Estimates, from a fitted model

ML-estimated fundamental band gap [electron volts]
monoclinic H2MnS3 (C2/m, No. 12): 2.22
CaLiPSe4: 2.54
Cl3In: 5.10
Ge3P0.75As0.25Se4Cl: 2.13
BaLa2Se5Tl2: 2.01
Tl0.98Na0.02InTe2: 0.73
InOS2Sm: 2.25
GeInRbSe4: 2.30
MgAg2Ge0.6Si0.4Se3S: 2.18
GdCd0.1Be0.9AgP2: 0.83
Cu2.03Zn0.99Cd0.05Ge0.66Si0.31Se4: 1.54
Gd4Ti(SO)4: 1.11
vacancy-ordered double perovskite Cl6Rb2Ru: 1.71
Ge0.9Sn0.1B2O3F2: 5.48
Al0.76In0.24N: 4.03
RbSbP2S6: 2.85
laurionite-type HIOSr: 4.99
O3PbSb: 2.54
Ga2ZrTe5: 0.56
InAg1.25Na0.5Sb5.75Se11: 1.02
BaGe0.4Si0.6: 0.27
CdS0.99Te0.01: 2.38
Er2O5Zr: 5.02
B4H2O9Sr2: 6.35